Neural-network predictions for possibly hypothetical materials (not first-principles results).

I-42d AgGaTe2(110) on Fd-3m Ge(110) was studied in ML-r²SCAN+rVV10 (remark: this method failed a lab check), where its work of separation equals 1.35 J/m². the P6$_3$/mmc GaS (0001)/R$\bar{3}$m B$_6$O (0001) interface was studied in ML-r²SCAN+rVV10 (remark: this method failed a lab check), where its work of separation equals 0.55 J/m². Within ML-r²SCAN+rVV10, the Cmcm CaAg (001)/P6$_3$mc MgTe (11$\bar{2}$0) interface (remark: this method failed a lab check) is found to have a work of separation of 0.90 J/m². Within ML-r²SCAN+rVV10, the R$\bar{3}$m BaSiF$_6$ (10$\bar{1}$0)/Pnma BaI$_2$ (101) interface (remark: this method failed a lab check) is found to have a work of separation of 0.40 J/m². the Pnma Ni$_2$Si (001)/P6$_3$mc AlN (11$\bar{2}$0) interface, fit 2 was studied in ML-r²SCAN+rVV10 (remark: this method failed a lab check), where its work of separation equals 2.33 J/m². Within ML-r²SCAN+rVV10, Immm CsO(011) on R-3m CuFeO2(01-12) (remark: this method failed a lab check) is found to have a work of separation of 0.46 J/m². Within ML-r²SCAN+rVV10, the P$\bar{3}$m1 Pr$_2$O$_2$S (0001)/I$\bar{4}$2m Cu$_2$CdSnTe$_4$ (001) interface (remark: this method failed a lab check) is found to have a work of separation of 0.53 J/m². Within ML-r²SCAN+rVV10, Pnma SrY2O4(100) on P2/c ScTaO4(11-1) (remark: this method failed a lab check) is found to have a work of separation of 1.27 J/m². the P2$_1$/m PbTi$_3$O$_7$ (100)/Pca2$_1$ Bi$_2$MoO$_6$ (120) interface was studied in ML-r²SCAN+rVV10 (remark: this method failed a lab check), where its work of separation equals 0.85 J/m². the Fm$\bar{3}$m Rh (100)/P6$_3$/mmc InGaO$_3$ (10$\bar{1}$2) interface was studied in ML-r²SCAN+rVV10 (remark: this method failed a lab check), where its work of separation equals 2.05 J/m². the F$\bar{4}$3m InAs (110)/I4/mmm Ba$_2$HfS$_4$ (001) interface, fit 2 was studied in ML-r²SCAN+rVV10 (remark: this method failed a lab check), where its work of separation equals 0.39 J/m². the C2/m Pt$_3$Si (10$\bar{1}$)/P6$_3$/mmc Na$_3$P (0001) interface was studied in ML-r²SCAN+rVV10 (remark: this method failed a lab check), where its work of separation equals 1.50 J/m². Within ML-r²SCAN+rVV10, the R$\bar{3}$m SrNiF$_6$ (10$\bar{1}$0)/P4/nmm BaHCl (001) interface (remark: this method failed a lab check) is found to have a work of separation of 0.73 J/m². Within ML-r²SCAN+rVV10, the P$\bar{3}$1m Ta$_2$N (10$\bar{1}$0)/F$\bar{4}$3m AlAs (110) interface (remark: this method failed a lab check) is found to have a work of separation of 2.23 J/m². Within ML-r²SCAN+rVV10, the I$\bar{4}$ Ni$_3$P (100)/Fm$\bar{3}$m NaBr (100) interface (remark: this method failed a lab check) is found to have a work of separation of 0.63 J/m². the Pmmn RuB$_2$ (001)/I$\bar{4}$2m Zr$_3$GeO$_8$ (001) interface was studied in ML-r²SCAN+rVV10 (remark: this method failed a lab check), where its work of separation equals 1.79 J/m².